Estimated by a model fitted to DFT

According to estimated r2SCAN+rVV10, fcc Pt(111) covered by cubic YIr2(110) has an interface separation energy of 4.4 J/m2.
At the estimated r2SCAN+rVV10 level, P63/mmc Zr(10-10) on P4/nmm CuMnAs(100) shows an interface separation energy of 3.1 J/m2.
At the estimated r2SCAN+rVV10 level, Pnma Co2Si(001) on P4/mbm Nb3Si2(110) shows an interface separation energy of 4.8 J/m2.
According to estimated r2SCAN+rVV10, rhombohedral B13C2(01-15) covered by bcc Na(100) has an interface separation energy of 2 J/m2.